According to ML-r2SCAN+rVV10, a neutral sulfur-site vacancy in Li3Zn3Cu3SiGe3S13 (P-1, No. 2) (S-rich growth conditions) has a ΔEf of 2.19 eV. According to ML-r2SCAN, Ca2TiO4 (Cmce, No. 64) has a me* of 0.70 mₑ. According to ML-r2SCAN, a neutral oxygen-site vacancy in KLi6TaO6 (R-3m, No. 166) (O-rich growth conditions) has a ΔEf of 7.02 eV. At the ML-HSE06 level, tellurium on the beryllium site in Be4TeSe3 (Pmm2, No. 25) (remark: further charges may be stable) shows a donor level (0/+) above Ev of 0.82 eV. According to ML-r2SCAN with HSE06 band edges, an aluminum dopant on a silicon site in MgSiO3 (C2/c, No. 15) (at the defect's most favorable μ limit) (remark: further charges may be stable) has a defect formation energy at mid-gap of 0.23 eV. According to ML-r2SCAN+rVV10 with HSE06 band edges, F-43m ZnS(110) on Fm-3m Li2O(111) has a valence-band edge of the film above that of the substrate of -0.46 eV. At the ML-r2SCAN level, Li7VAl7Si8 (F-43m, No. 216) shows an estimated Eg of 0.00 eV. At the ML-r2SCAN+rVV10 level, Sr4AlZn2GaSi2 (P4/mmm) shows a bulk modulus K of 43.9 GPa.